Crystal & Functional & Remark & Electron barrier from the first layer into the second [eV] \\
\hline
In0.5Al0.125Ga0.375P/In0.1875Ga0.8125As on Ge(110) & ML-HSE06 + SOC & this method failed a lab check & -0.41 \\
InxGa1−xP (x = 0.3125)/In0.4375Al0.0625Ga0.5P heterojunction (substrate: GaAs(110)) & ML-HSE06 + SOC & this method failed a lab check & 0.03 \\